{"formula": "Ga2Rh3", "sg": "P-4m2, #115", "xc": "ML-r2SCAN", "reflectance at 650 nm [%]": 61.5}
{"formula": "La6CoLi2", "sg": "P-62m", "xc": "ML-r2SCAN", "reflectance at 650 nm [%]": 68.5}
{"formula": "Y6Mn15Be8B4", "sg": "Pmm2", "xc": "ML-r2SCAN", "reflectance at 650 nm [%]": 52.7}
{"formula": "Al3Au4PdBa2", "sg": "P-4m2, #115", "xc": "ML-r2SCAN", "reflectance at 650 nm [%]": 63.3}
{"formula": "Zn3LaBa2", "sg": "Cmmm, #65", "xc": "ML-r2SCAN", "reflectance at 650 nm [%]": 59.7}
{"formula": "Bi8In7Ce6Ca3Ra6", "sg": "P3m1, #156", "xc": "ML-r2SCAN+rVV10", "reflectance at 650 nm [%]": 42.4}
{"formula": "Sr5Ir5Zn2", "sg": "C2/m", "xc": "ML-r2SCAN", "reflectance at 650 nm [%]": 47.1}
{"formula": "Cr3PdCu2", "sg": "P4/mmm, #123", "xc": "ML-r2SCAN", "reflectance at 650 nm [%]": 53.1}
{"formula": "WV3", "sg": "R-3m, #166", "xc": "ML-r2SCAN", "reflectance at 650 nm [%]": 57.4}
{"formula": "CuCaYGe2Si", "sg": "C2/m, #12", "xc": "ML-r2SCAN", "reflectance at 650 nm [%]": 47.5}
{"formula": "Ti3Au4Si", "sg": "Pmm2, #25", "xc": "ML-r2SCAN", "reflectance at 650 nm [%]": 55.3}
{"formula": "ordered SnTe0.2Se0.8", "sg": "C2/m, #12", "xc": "ML-r2SCAN", "reflectance at 650 nm [%]": 64.7}